Li2MgSn2AsSe7 in P21/m, monoclinic by ML-HSE06 => predicted band-gap energy 0.00 eV
Ba(N3)Br in P21/m, monoclinic by ML-GW (G0W0 from r²SCAN) => predicted band-gap energy 6.74 eV
As2PH9O12 in C2/c, monoclinic by ML-HSE06 => predicted band-gap energy 6.47 eV
C6H4Br2O7U in P212121, orthorhombic by ML-HSE06 => predicted band-gap energy 3.71 eV
AgCuMnF6 in P42nm, tetragonal by ML-HSE06 => predicted band-gap energy 1.00 eV
CuH10C10P2O2I in C2, monoclinic by ML-HSE06 => predicted band-gap energy 3.08 eV
BaYCuSeS2 in Cmcm, orthorhombic by ML-HSE06 => predicted band-gap energy 2.00 eV
Al5In2CuS11 in C2, monoclinic by ML-HSE06 => predicted band-gap energy 2.61 eV